# Output of a DFT surrogate for real and hypothetical materials

Crystal, Symmetry, System, Functional, Remark, Result
cubic ZrN(100) on fcc Pt(110), -, -, ML-r²SCAN+rVV10, this method failed a lab check, work of separation 3.87 J/m²
Na3BN2, #14, "neutral vacant N site (VN), in the nitrogen-rich limit", ML-r2SCAN, -, formation energy 3.60 eV
amorphous Ge76Ni19Hf5 oxide, -, -, ML-r²SCAN+rVV10, a learned potential made the glass, formation energy -1.81 eV/atom
monolayer ZrS3 on VS2, -, -, ML-r²SCAN+rVV10, -, unrelaxed work of separation 0.29 J/m²
Ge with an a-Y2O3 overlayer, -, -, ML-r²SCAN with hybrid band edges, a learned potential made the glass; this method failed a lab check, electron barrier 2.40 eV
YbS2, #2, -, ML-PBEsol with spin–orbit coupling, -, resistivity at 300 K 75 μΩ cm
RbYZnTe3, #63, -, ML-r²SCAN+rVV10, -, electron effective mass 0.53 m_e
a-HfO2 with a FeTi overlayer, -, -, ML-r2SCAN, a learned potential made the glass, unrelaxed work of separation 3.56 J/m²
HfMgSc2In4, #8, (22-1) surface plane, ML-r2SCAN, -, work function 4.04 eV
trigonal AlPO4(0001) with an orthorhombic Ta5B6(111) overlayer, -, -, ML-r²SCAN+rVV10 with HSE06 band edges, this method failed a lab check, electron barrier 3.16 eV
Eu2Re6S11 (europium rhenium sulfide), R-3c, S on the Re site, ML-HSE06, further charges may be stable, transition level above valence band (+1/0) 0.38 eV
Ba3Pd2Zn, #6, -, ML-r2SCAN, -, shear modulus 9.8 GPa
cesium uranyl bromide, #12, -, ML-r²SCAN+U, -, formation energy -2.24 eV/atom
La2Cd17, #194, -, ML-r2SCAN, -, shear modulus 30.3 GPa
CdInSbTe, #160, vacant Sb site (VSb), ML-HSE06, further charges may be stable, transition level above valence band (+1/0) 0.48 eV
Co2ClBr3, #156, -, ML-r²SCAN+U, -, bulk modulus 18.6 GPa